# Surrogate-model predictions for known or invented materials (not calculations)

[ML-r2SCAN meta-GGA] Mn2YGa4 (Immm): Debye sound velocity v_D = 3.2 km/s